# Values estimated by a neural network for materials that may not exist (not calculations)

ML-DFT-r2SCAN gives Sr2Au6Sn (Fm-3m) a free-carrier plasma frequency of 5.22 eV.
ML-DFT-r2SCAN predicts that intermetallic Ag₉Ga₂Mg (P4/mmm, No. 123) has a free-carrier plasma frequency of 7.60 eV.
ML-DFT-r2SCAN predicts that Li₂PdH₃ (lithium palladium hydride) (P6/mmm, No. 191) has a free-carrier plasma frequency of 5.64 eV.
ML-DFT-r2SCAN predicts that BaZn5Pd2Pt (P21/c) has a free-carrier plasma frequency of 3.98 eV.
ML-DFT-r2SCAN gives Ge12Si17Sb3 (P1) a free-carrier plasma frequency of 1.61 eV.
ML-DFT-r2SCAN predicts that Tl2RuO6 (P42/mnm) has a free-carrier plasma frequency of 1.02 eV.
ML-DFT-r2SCAN gives Ba₂MgIn₃As₄ (barium magnesium indium arsenide) (P-4m2, No. 115) a free-carrier plasma frequency of 3.84 eV.
ML-DFT-r2SCAN gives intermetallic Sr₃MgCu₂ (P4/mmm, No. 123) a free-carrier plasma frequency of 4.58 eV.
ML-DFT-r2SCAN gives intermetallic LaCuAl₂ (Cmcm, No. 63) a free-carrier plasma frequency of 3.70 eV.
ML-DFT-r2SCAN gives intermetallic Ru₁₃Fe₃ (Amm2, No. 38) a free-carrier plasma frequency of 3.42 eV.
ML-r2SCAN+rVV10 gives Ba3ZnGe (Cmcm) a free-carrier plasma frequency of 1.92 eV.
ML-DFT-r2SCAN predicts that La6Ga8MoW3 (P-31m) has a free-carrier plasma frequency of 2.16 eV.
ML-DFT-r2SCAN predicts that intermetallic Sc₄Mg₃Ag₃ (P4/mmm, No. 123) has a free-carrier plasma frequency of 3.49 eV.
ML-DFT-r2SCAN gives Zr6MgAs2 (P-62m) a free-carrier plasma frequency of 2.40 eV.
ML-DFT-r2SCAN predicts that F3 Sr2 Ti3 (Immm, No. 71) has a free-carrier plasma frequency of 2.14 eV.
ML-DFT-r2SCAN predicts that Nb2Sb3O5 (P31m) has a free-carrier plasma frequency of 5.21 eV.
ML-DFT-r2SCAN gives Au5Ga2Zn2 (P-1) a free-carrier plasma frequency of 6.13 eV.
ML-DFT-r2SCAN predicts that C4 O1 Ti5 (Immm, No. 71) has a free-carrier plasma frequency of 4.51 eV.
ML-DFT-r2SCAN predicts that intermetallic TaW₆Mo₅ (Immm, No. 71) has a free-carrier plasma frequency of 6.67 eV.
ML-DFT-r2SCAN gives ScZr₃N (scandium zirconium nitride) (P-1, No. 2) a free-carrier plasma frequency of 2.06 eV.
ML-DFT-r2SCAN predicts that intermetallic Ni₁₂Ru₈Pt₂₅W₅ (Imm2, No. 44) has a free-carrier plasma frequency of 2.75 eV.
ML-DFT-r2SCAN predicts that intermetallic Pd₂Cu₃ (R-3m, No. 166) has a free-carrier plasma frequency of 6.44 eV.
ML-DFT-r2SCAN predicts that intermetallic TaNbV₆Ru₃ (Cmc2₁, No. 36) has a free-carrier plasma frequency of 3.73 eV.
ML-DFT-r2SCAN predicts that intermetallic BaIr₂In₂ (I4/mmm, No. 139) has a free-carrier plasma frequency of 3.35 eV.
ML-DFT-r2SCAN predicts that intermetallic BaHfGa₂Au (P6₃/mmc, No. 194) has a free-carrier plasma frequency of 2.98 eV.
ML-DFT-r2SCAN gives HoSc2Tl (Immm) a free-carrier plasma frequency of 2.85 eV.
ML-DFT-r2SCAN predicts that Pt₄Pd₅Ge (platinum palladium germanide) (P-1, No. 2) has a free-carrier plasma frequency of 3.85 eV.
ML-DFT-r2SCAN predicts that Sc₂Re₃Si₄ (scandium rhenium silicide) (P4₁2₁2, No. 92) has a free-carrier plasma frequency of 1.39 eV.
ML-DFT-r2SCAN gives intermetallic Ni₃Pt₂Zn₄ (C2/m, No. 12) a free-carrier plasma frequency of 5.08 eV.
ML-DFT-r2SCAN predicts that intermetallic NiMnSc₂ (Immm, No. 71) has a free-carrier plasma frequency of 3.51 eV.
ML-DFT-r2SCAN predicts that intermetallic Y₄Rh₇Ga₆ (I4/m, No. 87) has a free-carrier plasma frequency of 3.00 eV.
ML-DFT-r2SCAN predicts that Ge1 P3 Se4 Ti8 (R-3m, No. 166) has a free-carrier plasma frequency of 3.01 eV.